Surrogate-model predictions for real and hypothetical materials (not calculations):

ML-r2SCAN+rVV10 gives a Ga(010)/SrHfO<sub>3</sub>(001) (orthorhombic perovskite type) stack (remark: this method failed a lab check) an interface separation energy of 1.17 J/m². ML-DFT (r2SCAN) predicts that a neutral In vacancy in Rh2ZrIn (P3121) (In-rich) has a ΔE<sub>f</sub> of 2.62 eV. ML-r2SCAN+rVV10 predicts that Cs<sub>2</sub>Po<sub>2</sub>Pt (Immm) has a compression modulus of 23.6 GPa. ML-DFT (r2SCAN) gives FrYbP3O9 (Cm) (remark: without LO-TO splitting) a highest-frequency Γ mode without LO–TO splitting of 1252 cm⁻¹. ML-HSE06 + spin-orbit coupling gives the InAs/CdTe<sub>0.3125</sub>Se<sub>0.6875</sub> interface grown on GaSb(110) (remark: this method failed a lab check) a CBO (CdSe<sub>0.6875</sub>Te<sub>0.3125</sub> − InAs) of 0.52 eV. ML-hybrid DFT (HSE06) predicts that the (110) face of AuBaS<sub>3</sub>Y (C2/c) (from the bulk band edges) has an ionization potential of 4.93 eV. ML-r2SCAN+rVV10 predicts that melt-quenched amorphous Y–Ag–Se–S (39 at.% Y, 16 at.% Ag, 23 at.% Se and 22 at.% S) (remark: a learned potential made the glass) has a mass per unit volume of 5.56 g/cm^3. ML-DFT (r2SCAN) predicts that the Cd<sub>2</sub>SeTe(110)/AuCu<sub>3</sub> interface has an interface energy E<sub>int</sub> of 0.86 J/m².